Surrogate-model predictions

When platinum manganese (110) [P4/mmm] on ditungsten boride (101) [I4/mcm] is calculated with ML-predicted r2SCAN+rVV10, the interfacial work of separation is 4.27 J m⁻².
When Cu15Si4(110) [I-43d] on LaZn(110) [Pm-3m] is calculated with ML-predicted r2SCAN+rVV10, the interfacial work of separation is 2.75 J m⁻².
When gadolinium tantalate (001) [P2/c] on sodium azide (01-12) [R-3m] is calculated with ML-predicted r2SCAN+rVV10, the interfacial work of separation is 0.82 J m⁻².
We ran ML-predicted r2SCAN+rVV10 on trinickel silicide (100) [Pm-3m] on InGaAs2(100) [P-4m2] [zincblende (110)] (remark: this method failed a lab check: work of separation) and found that its interfacial work of separation is 3.15 J m⁻².
We ran ML-predicted r2SCAN+rVV10 on R-3c Al2O3(11-23) on Pnma SrCaSi(001) and found that its interfacial work of separation is 1.76 J m⁻².
When chromium dioxide (100) [P42/mnm] on Ti3AlC(100) [Pm-3m] is calculated with ML-predicted r2SCAN+rVV10, the interfacial work of separation is 3.91 J m⁻².
When Fm-3m CdF2(110) on Pmmm KAuO2(011) is calculated with ML-predicted r2SCAN+rVV10, the interfacial work of separation is 0.82 J m⁻².
We ran ML-predicted r2SCAN+rVV10 on Pm-3m PdCu3(100) on I41/amd YSi2(101) and found that its interfacial work of separation is 2.88 J m⁻².
When titanium trialuminide (101) [I4/mmm] on Hf2Te(001) [C2/m] is calculated with ML-predicted r2SCAN+rVV10, the interfacial work of separation is 1.72 J m⁻².
We ran ML-predicted r2SCAN+rVV10 on ZrNi3(0001) [P63/mmc] on tantalum diboride (0001) [P6/mmm] and found that its interfacial work of separation is 4.82 J m⁻².
When PtCoO2(0001) [R-3m] on LaGa2(0001) [P6/mmm] is calculated with ML-predicted r2SCAN+rVV10, the interfacial work of separation is 5.14 J m⁻².
When lead sulfide (110) [Fm-3m] on aluminum phosphide (100) [F-43m] is calculated with ML-predicted r2SCAN+rVV10, the interfacial work of separation is 0.96 J m⁻².
When potassium peroxide (110) [Cmce] on tin dioxide (110) [P42/mnm] is calculated with ML-predicted r2SCAN+rVV10, the interfacial work of separation is 1.56 J m⁻².
We ran ML-predicted r2SCAN+rVV10 on Fm-3m LaH2(110) on Fm-3m Co2FeGa(111) and found that its interfacial work of separation is 2.15 J m⁻².
We ran ML-predicted r2SCAN+rVV10 on ErMg(100) [Pm-3m] on SrPd2(110) [Fd-3m] and found that its interfacial work of separation is 3.04 J m⁻².
When tantalum nitride (10-10) [P-62m] on Mo3Te4(01-12) [R-3] is calculated with ML-predicted r2SCAN+rVV10, the interfacial work of separation is 1.52 J m⁻².